Throughout this document, values are a machine-learned model's estimates of what the named functional would produce, not calculations or measurements. Some random noise has been added.

We report the estimated HSE06 pair stabilization energy (energy saved by combining two neutral defects into a neutral complex) for the 1NN complex of Mo at a site normally held by Cd with an extra Zr atom between lattice sites in zinc-blende CdTe as 1.78 eV.
Based on estimated HSE06, the association energy (energy released on pairing, with all species neutral) for interstitial N in the first coordination shell of Li occupying one Hf site in monoclinic HfO2 is estimated at 3.3 eV.
Turning to an extra S atom between lattice sites immediately neighbouring Se at a site normally held by O in wurtzite ZnO (remark: all defects neutral), the estimated HSE06 defect-pair binding energy amounts to -0.26 eV.
System: one Na atom in place of a host Zn atom in the first coordination shell of the Au_i defect in ZnTe; functional: estimated HSE06; neutral binding energy (referenced to the two isolated neutral defects, positive if pairing is favoured): about 1.3 eV.
